crystal	space group	functional	log moment slope with log volume
orthorhombic Ca16Cu3Ge4Pt	P2_12_12_1	ML-r2SCAN	0.51
Ca2Cd4CoO8	P61	ML-r2SCAN+U	0.25
orthorhombic intermetallic Ca2CoRhIn4	Amm2	ML-r2SCAN	1.32
Ca3Co10Te4P8Cl2O40	P4/nmm	ML-r2SCAN+U	0.02
tetragonal intermetallic Mn2RuSn	I-4m2	ML-r2SCAN	0.73
tetragonal Ge5Rh4Ir	P4/mmm	ML-r2SCAN	2.37
CoTeAs	C2/m	ML-r2SCAN+rVV10	4.65
FeTeO3	R-3	ML-r2SCAN+U	0.01
tetragonal intermetallic Hf2ZrNi2	P4/mbm	ML-r2SCAN	4.62
orthorhombic intermetallic Ba2CuAl3	Pmm2	ML-r2SCAN	0.00
monoclinic intermetallic Ni5Ga	C2/m	ML-r2SCAN	1.51